These calculated values have been blurred a little, so none is exact

Q: What does approximate HSE06 hybrid DFT give for N on O's site next to Sr on Hf's site in monoclinic HfO2 (space group P21/c)?
A: The complex binding energy (positive if bound) for N_{O}[4+] + Sr_{Hf}[2−] ⇌ (N_{O}-Sr_{Hf})[2+] is 2.82 eV.

Task: estimate the approximate HSE06 hybrid DFT result for Sc_{Hf}–Y_{Zr} in ordered Hf0.5Zr0.5O2 (space group Pc) (ordered mixed crystal) (remark: the host may rearrange around Sc_Hf–Y_Zr(+1)).
Answer: ε(1+/0) − Ev 0.49 eV